Estimated by a model fitted to DFT

GaN, Sb on the Ga site adjacent to vanadium in an interstitial position; estimated HSE06; pairing energy for EF = Ev + Eg/2 (energy cost of separating the pair): -1.37 eV